Compound, Symmetry, Case, Method, Remark, Result
TiCoB₃, P4/mmm, -, ML-r2SCAN meta-GGA, without LO-TO splitting, ω_max(Γ) 922 cm^-1
Cu5AlSi, P4/mmm, (103) surface, ML-r2SCAN meta-GGA, -, work function φ 4.67 eV
YV₂O₆(IO₃), P2₁, oxygen vacancy, ML-r²SCAN with HSE06 band edges, further charges may be stable, acceptor ionization energy (0/−) 3.39 eV
V₃Ir/aluminum nitride (101̄0) interface, -, -, ML-r²SCAN with HSE06 band edges, this method failed a lab check, Ec − EF at the interface 2.62 eV
Ca₅Ge₂As₆, Pbam, -, ML-r2SCAN meta-GGA, -, modulus of rigidity (G) 29.0 GPa
Mg2DyRuO6, C2/m, -, ML-HSE06 hybrid DFT, 4f levels left out, estimated E_gap 2.52 eV
Al₂Ni₂BiAu₁₈, P1̄, -, ML-r2SCAN meta-GGA, -, estimated E_gap 0.00 eV
titanium(0001)/boron subarsenide (011̄2) interface, -, -, ML-r²SCAN+rVV10 with HSE06 band edges, this method failed a lab check, Ec − EF at the interface 1.07 eV